crystal & space group & method & electronic part of the relative permittivity at the r²SCAN level \\
\hline
cubic CuGa2O4 (copper(II) gallate) & No. 227 & ML-DFT-r2SCAN & 5.08 \\